Estimated by a model fitted to DFT

| Formula | Symmetry | System | Theory | Remark | Result |
|---|---|---|---|---|---|
| 4H-SiC | P63mc | Ag replacing a Si atom paired with substitutional Ru on the C sublattice | surrogate HSE06 | shallow levels aren't counted | +3/+1 thermodynamic level (from VBM) 0.65 eV |
| α-Al2O3 | - | 1NN complex of a single Hf atom replacing Al with an extra Cr atom between lattice sites | surrogate HSE06 | shallow levels aren't counted | ε(0/-1) − E_V 7.07 eV |